Estimates from a network trained on simulations (not first-principles results):

Crystal & Symmetry & Case & Functional & HSE06+D4 adsorption energy of hydrogen [eV] \\
\hline
orthorhombic HfSn$_2$O$_6$ (hafnium tin oxide) & Pbcn & (111) surface plane & an ML model of the study of adsorption in HSE06+D4 (starting from r2SCAN+rVV10's structures) & -0.83 \\